Q: What does ML-HSE06 + spin-orbit coupling give for the interface of GaAs<sub>1−x</sub>Sb<sub>x</sub> (x = 0.8125) with In<sub>0.1875</sub>Ga<sub>0.8125</sub>As<sub>0.5625</sub>Sb<sub>0.4375</sub>, (001) orientation, at the in-plane lattice constant of InAs<sub>0.8125</sub>Sb<sub>0.1875</sub> (remark: this method failed a lab check)?
A: The band offset CBM(In<sub>0.1875</sub>Ga<sub>0.8125</sub>As<sub>0.5625</sub>Sb<sub>0.4375</sub>) − CBM(GaAs<sub>0.1875</sub>Sb<sub>0.8125</sub>) is -0.27 eV.

Task: estimate the ML-r²SCAN result for KVO<sub>2</sub>(NO<sub>3</sub>)<sub>2</sub>·H<sub>2</sub>O (space group P2<sub>1</sub>2<sub>1</sub>2<sub>1</sub>, orthorhombic).
Answer: m<sub>h</sub> 27.4 m_e

Task: estimate the ML-r2SCAN with HSE06 band edges result for CdTe(110) covered by ScNiGa<sub>2</sub> (remark: this method failed a lab check).
Answer: φ<sub>Bn</sub> -0.05 eV

Task: estimate the ML-r²SCAN result for TaAs (space group P6<sub>3</sub>/mmc, hexagonal).
Answer: bulk modulus 184 GPa